tetragonal SnO2(100)/hexagonal MoSe2(0001) heterojunction by ML-r2SCAN+rVV10 with HSE06 band edges → barrier height for electrons going from MoSe2 to SnO2 -1.7 eV
monoclinic CuSr3I2 (C2/m, No. 12) by ML-r2SCAN+rVV10 → density of states at the Fermi energy 0.47 per eV per atom
monoclinic MoScN3 (C2/m, No. 12), T = 300 K by ML-r²SCAN → heat-carrier mean free path (median) 40 nm
rhombohedral Tl4MgP4S (R3m, No. 160), T = 300 K by ML-r2SCAN+rVV10 → 50% thermal conductivity accumulation frequency 34 cm-1
tetragonal ZnK2Sb2O7 (I4/mmm, No. 139), T = 300 K by ML-r²SCAN → κph 4 W m⁻¹ K⁻¹
AgBa2Ta3O9 (P6322) by ML-r2SCAN+rVV10 → net magnetization 0.00 Bohr magnetons per atom
ScCSi (Pnma) by ML-r²SCAN → shear-wave speed cs 5.1 km/s
cubic Al6Ca4O12Se (I-43m, No. 217) by ML-r²SCAN → maximum piezoelectric energy-harvesting figure of merit (FOM) 6.1 GPa
orthorhombic Ag2SrSiS4 (I222, No. 23) by ML-r2SCAN+rVV10 and r2SCAN → polaronic binding energy of a hole 36 meV
orthorhombic Y5Si2S2 (Cmce, No. 64) by ML-r²SCAN → bulk/shear modulus ratio 1.8
Sc4HfNi5 (P4/mmm) by ML-r²SCAN → 450 nm reflectance 37 %
monoclinic Pu10Li3Na2K15S30 (C2/m, No. 12) by ML-r2SCAN+rVV10 shifted to the HSE06 gap → predicted E_onset − Eg 0.10 eV